Neural-network predictions for known or invented materials.

ML-r²SCAN and r²SCAN+rVV10 run on CaMg2As2 [P-3m1] finished: ε(0) = 14
ML-HSE06 on a learned potential's paths run on Mg2SiS4 [Pnma], magnesium diffusion via vacancies, ion charge: 2, path: the easiest finished: diffusion energy barrier = 0.8 eV